compound, space group, system, method, remark, result
Ba2 Cs3 S6 U1, C2/m, -, ML-r²SCAN+rVV10, -, electron effective mass m* 6.7 m0
Cu1 La3 Pr3 Pt1, R-3m, -, ML-DFT-r2SCAN, -, unscreened plasma frequency 2.96 eV
Na7Tl7C2O4, C2/m, -, ML-DFT-PBEsol, -, shear modulus of elasticity 12.1 GPa
"BiAl0.5Sc0.5O3–Sr0.5Ca0.5Zr0.5Hf0.5O3 heterointerface, coherently strained to (001)-oriented Ba0.5Pb0.5Zr0.5Ti0.5O3", -, -, an ML model of a dielectric-dependent hybrid + spin-orbit coupling, this method failed a lab check, conduction band offset Ec(Sr0.5Ca0.5Zr0.5Hf0.5O3) − Ec(BiAl0.5Sc0.5O3) 1.86 eV
Mn1 N1 Zn1, P-42m, -, ML-DFT-r2SCAN, -, intrinsic resistivity at 300 K 44.2 μΩ-cm
a-Mg0.51Si0.49O1.36N0.087, -, -, ML-DFT-r2SCAN, a learned potential made the glass, energy of formation (E_form) -2.80 eV per atom
S6 Sn1 Tl2 Zn3, P-3m1, -, ML-DFT-r2SCAN, -, ion-clamped dielectric constant 7.18
Sr(111)/MgF2(110) (rutile structure) interface, -, -, ML-r²SCAN+rVV10, this method failed a lab check, interfacial work of separation 0.73 J m⁻²
Ga2 I8 Sr1, C2/m, -, ML-r²SCAN+rVV10, -, valence-band hole effective mass 2.09 m0
Ir1 Pd1 Rh1 S4, Imma, -, ML-DFT-PBEsol, -, estimated energy band gap 0.00 eV
As4 Ni2 Rb7 Sb1(20-1) surface, P21, from the bulk band edges, ML-r²SCAN+rVV10, -, IP 1.84 eV
cubic HgF2(110)/hexagonal AlB2(10-12) interface, -, -, ML-r²SCAN+rVV10, this method failed a lab check, interfacial work of separation 3.95 J m⁻²
amorphous Si40Ba32B28 oxide, -, -, ML-r²SCAN with HSE06's shift, a learned potential made the glass; this method failed a lab check, estimated optical band gap Eg from the Tauc plot 6.31 eV
Ca2 O6 Ru1 Y1(010) surface, Pc, from the bulk band edges, ML-DFT-HSE06, -, IP 6.66 eV
Cs2 Fe1 Ge1 Te4, Fddd, -, ML-r²SCAN+rVV10, -, B0 14.8 GPa
O12 Te3 W1, P-1, -, ML-GW (G0W0 from r²SCAN), -, estimated energy band gap 3.81 eV
body-centered cubic Ta(110) contact to cubic BaTe(100), -, -, ML-r²SCAN+rVV10 with HSE06 band edges, this method failed a lab check, n-SBH 0.05 eV
Li2Zr2Ti4CuO13, P1, -, ML-r²SCAN+U, -, electron effective mass m* 7.9 m0
Cl1 Ga1 O1, R3m, -, ML-DFT-HSE06, -, estimated energy band gap 4.66 eV
Fe8 Rh1 S8, Fmmm, -, ML-DFT-PBEsol, -, intrinsic resistivity at 300 K 139 μΩ-cm
Lu3Si5/CdSe(10-10), -, -, ML-r²SCAN with HSE06 band edges, this method failed a lab check, n-SBH -0.35 eV
P21/c XeF4(10-2) on Fd-3m Bi2Sn2O7(110), -, -, ML-r²SCAN+rVV10 with HSE06 band edges, -, valence band offset Ev(XeF4) − Ev(Bi2Sn2O7) -1.78 eV
amorphous Al71Si29 oxynitride with 22% N, -, -, ML-DFT-r2SCAN, a learned potential made the glass, energy of formation (E_form) -2.59 eV per atom
Mn1 Pd2 Ru2 Sm1, P4/mmm, -, ML-DFT-r2SCAN, -, shear modulus of elasticity 58 GPa
GdAgO2, R-3m, (01-12) surface, ML-RPBE, -, DFT-RPBE adsorption energy E_ads of H 0.31 eV
Hg1 Mn1 O8 Se2, C2/m, -, ML-DFT-r2SCAN, -, electron effective mass m* 0.46 m0
As3 Mg2 P1 Si2, C2, Va_Mg, ML-DFT-HSE06, further charges may be stable, acceptor level (0/−) above Ev 0.44 eV
orthorhombic LaLuO3(100)/orthorhombic Pb2OClF(001), -, -, ML-r²SCAN+rVV10 with HSE06 band edges, -, valence band offset Ev(LaLuO3) − Ev(Pb2OClF) -0.07 eV
a-(TiO2)0.518(La2O3)0.176(SiO2)0.306, -, -, ML-r²SCAN+rVV10, a learned potential made the glass, ρ 4.40 g/cm^3
Ga1 In1 Li1 N1 P1, R-3m, -, ML-DFT-r2SCAN, without LO-TO splitting, highest Γ-point phonon frequency 540 cm^-1
Sr2CuO2Br, R-3m, Mn on O's site, ML-r²SCAN with HSE06 band edges, further charges may be stable, donor level (+/0) above Ev 1.94 eV
In1 Ni2 Sb1, P-6m2, -, ML-DFT-r2SCAN, -, heat of formation -0.24 eV per atom